Machine-learning estimates for materials that may not exist (not simulated directly).

MoNb₂SiTe₆ [Pnma] | ML-r2SCAN+rVV10 | valence-band hole effective mass 1.19 mₑ
InTe₃ [P1] | ML-DFT (r2SCAN) | bulk elastic modulus 12.7 GPa
Ho3P2S [Immm] | ML-DFT (r2SCAN) | electron-phonon resistivity at 300 K 14.7 micro-ohm cm
Mo₂Sn₃Gd₂Sr₄O₁₇ [I4/mmm] | ML-DFT (r2SCAN) | mean linear CTE at room temperature 8.7 ppm/°C
Ga27As26P [F-43m] | ML-DFT (r2SCAN) | bulk elastic modulus 72 GPa
Ag₄₇TlS₂₄ [Pm], (001) surface plane | ML-DFT (r2SCAN) | ionization potential (IP) 5.33 eV
IrAl₂Pd₃ [Cmmm] | ML-DFT (r2SCAN) | bulk elastic modulus 201 GPa
Al(111) deposited on La₂Sn₂O₇(100) | ML-r2SCAN+rVV10 with HSE06 band edges (remark: this method failed a lab check) | Ec − EF at the interface 0.60 eV